Values estimated by a neural network for known or invented materials

compound & space group & system & theory & remark & result \\
\hline
ZnS$_{1-x}$Te$_{x}$ (x = 0.125)/In$_{x}$Al$_{1-x}$As (x = 0.25) heterostructure, coherently strained to (001)-oriented In$_{0.25}$Ga$_{0.75}$As & - & - & ML-HSE06 + spin-orbit coupling & this method failed a lab check & barrier height for holes going from ZnS$_{0.875}$Te$_{0.125}$ to In$_{0.25}$Al$_{0.75}$As -0.45 eV \\
stannous sulfide (SnS) & No. 160 & (11-20) surface & ML-r²SCAN+D4 & - & surface energy 0.31 J/m2 \\